Formula & Functional & Remark & Result \\
\hline
BiSc₀.₅In₀.₅O₃/Sr₀.₅Ca₀.₅ZrO₃ heterojunction (substrate: BiSc₀.₅In₀.₅O₃(001)) & an ML model of a dielectric-dependent hybrid+SOC & this method failed a lab check & conduction band offset ΔEc (positive if lower in BiSc₀.₅In₀.₅O₃) 1.13 eV \\
SrSn₀.₇₅Ge₀.₂₅O₃/Ba₀.₅Ca₀.₅SnO₃ heterojunction (substrate: Ba₀.₅Pb₀.₅Zr₀.₅Ge₀.₅O₃(001)) & an ML model of a dielectric-dependent hybrid+SOC & this method failed a lab check & conduction band offset ΔEc (positive if lower in SrSn₀.₇₅Ge₀.₂₅O₃) -0.05 eV \\
KTaO3/AgTaO3 on KSbO3(001) & an ML model of a dielectric-dependent hybrid+SOC & this method failed a lab check & conduction band offset ΔEc (positive if lower in KTaO₃) 0.16 eV \\
PbHf₀.₂₅Ti₀.₇₅O₃/BiYO₃ heterojunction (substrate: NdGaO₃(001)) & an ML model of a dielectric-dependent hybrid+SOC & this method failed a lab check & conduction band offset ΔEc (positive if lower in PbHf₀.₂₅Ti₀.₇₅O₃) 1.40 eV \\
Ca0.5Pb0.5SnO3/SrSnO3 on KNbO3(001) & an ML model of a dielectric-dependent hybrid+SOC & this method failed a lab check & conduction band offset ΔEc (positive if lower in Ca₀.₅Pb₀.₅SnO₃) -0.37 eV \\
KNbO₃/Ba₀.₅Pb₀.₅SnO₃ heterojunction (substrate: GdScO₃(001)) & an ML model of a dielectric-dependent hybrid+SOC & this method failed a lab check & conduction band offset ΔEc (positive if lower in KNbO₃) 0.34 eV \\
NaTaO₃/KTaO₃ heterojunction (substrate: NaSbO₃(001)) & an ML model of a dielectric-dependent hybrid+SOC & this method failed a lab check & conduction band offset ΔEc (positive if lower in NaTaO₃) -0.52 eV \\
KTaO3/BaSn0.75Ge0.25O3 on SrSnO3(001) & an ML model of a dielectric-dependent hybrid+SOC & this method failed a lab check & conduction band offset ΔEc (positive if lower in KTaO₃) -1.22 eV \\